Estimates for ideal, clean interfaces

tetragonal Ta3B2(111) on top of orthorhombic Sc2Te3(001) / estimated r²SCAN+rVV10 (remark: this method failed a lab check: work of separation) / ideal work of separation: 1.7 J/m2
cubic V3Sn(100) on top of rhombohedral Ge4As2Te7(0001) / estimated r²SCAN+rVV10 (remark: this method failed a lab check: work of separation) / ideal work of separation: 2.2 J/m2